Estimates, from a fitted model

# ML-estimated thermal conductivity [W m⁻¹ K⁻¹]; ML-estimated bulk modulus K [GPa]
nickel dioxide | 61 75
Ba2Al2S5 | 1.17 41.2
LiRb2I3 | 0.72 12.8
RbYbI4 | 0.61 12.1
Gd0.98Sc0.02VO4 [No. 141] | 8.2 125
LuNiP2 | 16.2 132
SrAlAs | 3.11 50.0
KNbS3 | 1.13 33.8
Ir2Ge3 | 9.4 166
KPr(WO4)2 | 2.54 95
MgTbGaS4 | 1.73 62
Ca6Mn8Si17 | 5.1 91
RbYO2 | 4.14 86
Bi0.91Sb0.09 | 7.3 34.4
Zn0.84Be0.04Mg0.048Cd0.072Se | 3.34 64
CsDyCl4O12 | 1.19 19.4